Estimated by a model fitted to DFT

Calculations on P-6m2 WN(10-10) on Fm-3m NaBr(110) with ML-r²SCAN+rVV10 (remark: this method failed a lab check: work of separation) yield a work of separation (WoS) of 0.29 J m-2.
With ML-r²SCAN+rVV10, we obtain for the IrGe4 (0001)/TaIr3 (111) interface a work of separation (WoS) of 3.55 J m-2.
With ML-r²SCAN+rVV10, we obtain for P21/c LaTaO4(100) on P63/mmc LiO(11-20) a work of separation (WoS) of 1.54 J m-2.
With ML-r²SCAN+rVV10, we obtain for the Al (100)/Y2Ti2O7 (100) interface (remark: this method failed a lab check: work of separation) a work of separation (WoS) of 1.35 J m-2.
Calculations on the Ag (110)/CoSn (10-10) interface with ML-r²SCAN+rVV10 yield a work of separation (WoS) of 2.57 J m-2.
Calculations on the Ti2AlC (0001)/BaBiO3 (001) interface with ML-r²SCAN+rVV10 (remark: this method failed a lab check: work of separation) yield a work of separation (WoS) of 5.1 J m-2.
Calculations on the HgF2 (111)/InGaN2 (100) [wurtzite (11-20)] interface with ML-r²SCAN+rVV10 yield a work of separation (WoS) of 1.97 J m-2.
With ML-r²SCAN+rVV10, we obtain for the RbDyO2 (10-14)/CuGaS2 (110) interface a work of separation (WoS) of 0.79 J m-2.
With ML-r²SCAN+rVV10, we obtain for Im-3m Li(100) on Pm-3m ErMg(110) a work of separation (WoS) of 1.34 J m-2.
With ML-r²SCAN+rVV10, we obtain for NiAl(110) on BaO-ended BaTiO3(001) (cubic perovskite structure) (remark: this method failed a lab check: a work of adhesion's change between two substrates) an interfacial cleavage energy of 0.75 J m-2.
With ML-r²SCAN+rVV10, we obtain for the TeO2 (110)/Ho2O2Se (0001) interface a work of separation (WoS) of 0.81 J m-2.
With ML-r²SCAN+rVV10, we obtain for a Sb (0001)/graphite-structured C (0001) stack (remark: this method failed its lab check) an interfacial cleavage energy of 0.25 J m-2.
With ML-r²SCAN+rVV10, we obtain for the TiC (100)/NaH (100) interface (remark: this method failed a lab check: work of separation) a work of separation (WoS) of 0.42 J m-2.
Calculations on the SrGa4 (103)/La2Pd2O5 (100) interface with ML-r²SCAN+rVV10 (remark: this method failed a lab check: work of separation) yield a work of separation (WoS) of 1.28 J m-2.
With ML-r²SCAN+rVV10, we obtain for the Ti3InN (100)/PtSb (10-10) interface a work of separation (WoS) of 2.15 J m-2.
Calculations on the Hf (0001)/IrGe (011) interface with ML-r²SCAN+rVV10 yield a work of separation (WoS) of 4.29 J m-2.